Machine-learning estimates for materials that may not exist (not first-principles results).

Task: estimate the ML-HSE06 + SOC result for the InxGa1−xN (x = 0.0625)/InxGa1−xN (x = 0.1875) interface, (10−10) orientation, at the in-plane lattice constant of ZnO (remark: this method failed a lab check).
Answer: conduction band discontinuity ΔEc (positive if higher in In0.1875Ga0.8125N) -0.30 eV

Task: estimate the ML-HSE06 + SOC result for the Al0.5625Ga0.4375As0.3125Sb0.6875/AlAs1−xSbx (x = 0.9375) interface, (110) orientation, at the in-plane lattice constant of GaSb (remark: this method failed a lab check).
Answer: conduction band discontinuity ΔEc (positive if higher in AlAs0.0625Sb0.9375) 0.32 eV